Estimated by a model fitted to DFT

Crystal & System & Functional & Remark & Transition level above valence band (0/-1) [eV] \\
\hline
monoclinic HfO2 & B on Hf's site next to interstitial F & ML-estimated HSE06 & shallow levels aren't counted & 1.82 \\